Estimated by a model fitted to DFT

Q: What does ML-predicted HSE06 give for Sc on Zr's site next to interstitial vanadium (V, which isn't a vacancy) in monoclinic ZrO2 in P21/c?
A: The E_bind (positive = bound) for Sc_Zr′ + vanadium_i× ⇌ (Sc_Zr-vanadium_i)′ is 0.25 eV.

Task: estimate the ML-HSE06 result for the first-neighbour pair formed by the La_Ga substitutional defect and the Si_Ga substitutional defect in wurtzite GaN.
Answer: neutral-state association energy 0.21 eV

Task: estimate the surrogate HSE06 result for a Ta_Hf substitution paired with an extra, interstitial Li atom in m-HfO2.
Answer: binding energy (positive if they attract) (Fermi level at mid-gap) -0.13 eV

Task: estimate the surrogate HSE06 result for the nearest-neighbour configuration of Te occupying one Si site and one Au atom in place of a host Si atom in 3C-SiC.
Answer: binding energy of the pair in charge state +1 1.01 eV

Q: What does ML-estimated HSE06 give for a complex of a N atom occupying an As site and Sb substituting for B in zinc-blende BAs?
A: The binding energy of the neutral pair is 1.78 eV.

Q: What does surrogate HSE06 give for C on S's site next to Si on Mo's site in bulk 2H-MoS2?
A: The pair binding energy for a Fermi level at mid-gap is 0.72 eV.

Q: What does estimated HSE06 give for the Br_O-Y_Si pair in alpha-quartz SiO2 in P3221?
A: The energy released by the reaction Br_O(+1) + Y_Si(0) → Br_O–Y_Si(+1) is 1.72 eV.

Q: What does estimated HSE06 give for a single O atom replacing Ge paired with Sb substituting for Ge at nearest-neighbour distance in germanium?
A: The neutral complex dissociation energy is 1.25 eV.

Q: What does estimated HSE06 give for a complex of gallium at a copper site and a chlorine atom at an interstitial site in cuprite (Cu2O)?
A: The binding energy (positive if they attract) (Ga_Cu(0) + Cl_i(-1) → Ga_Cu–Cl_i(-1)) is 0.38 eV.

Task: estimate the ML-HSE06 result for the La_Al-Li_Al complex in wurtzite AlN.
Answer: binding energy (positive if they attract) (between neutral defects) 0.86 eV

Task: estimate the ML-estimated HSE06 result for S substituting for P as a nearest neighbour of Cl at an interstitial site in cubic GaP.
Answer: energy released by the reaction S_P(+1) + Cl_i(-1) → S_P–Cl_i(0) 0.69 eV

Task: estimate the ML-HSE06 result for the nearest-neighbour configuration of one Zr atom in place of a host Si atom and the Y-on-Si substitution in beta-Si3N4.
Answer: binding energy (positive if they attract) (Fermi level at the valence band's top) 0.4 eV